ML-r2SCAN+rVV10 predicts that Sc(0001) on top of ZrO2-ended cubic perovskite-structured BaZrO3(001) (remark: this method failed a lab check) has a reversible work per unit area to separate the interface into two free surfaces of 1.88 J/m².

ML-r2SCAN+rVV10 predicts that Al(111) on SiO2(101) (α-cristobalite structure) (remark: this method failed a lab check) has a reversible work per unit area to separate the interface into two free surfaces of 0.19 J/m².

ML-r2SCAN+rVV10 predicts that Os(0001) on top of TiAl-ended antiperovskite-structured Ti3AlN(001) (remark: this method failed a lab check) has a reversible work per unit area to separate the interface into two free surfaces of 4.72 J/m².

ML-r2SCAN+rVV10 predicts that NiAl(110) on top of tugarinovite-structured MoO2(−101) (remark: this method failed a lab check) has a reversible work per unit area to separate the interface into two free surfaces of 1.43 J/m².

ML-r2SCAN+rVV10 predicts that Bi(0001) on top of ζ-Fe2N-structured Mo2C(110) (remark: this method failed a lab check) has a reversible work per unit area to separate the interface into two free surfaces of 1.99 J/m².

ML-r2SCAN+rVV10 predicts that Fe(110) on Na2O(111) (antifluorite structure) (remark: this method failed a lab check) has a reversible work per unit area to separate the interface into two free surfaces of 0.60 J/m².

ML-r2SCAN+rVV10 gives CuAu(101) on top of fluorite-structured BaF2(111) (remark: this method failed a lab check) a reversible work per unit area to separate the interface into two free surfaces of 0.48 J/m².

ML-r2SCAN+rVV10 gives CuPd(110) on top of rock salt-structured CaO(110) (remark: this method failed a lab check) a reversible work per unit area to separate the interface into two free surfaces of 1.70 J/m².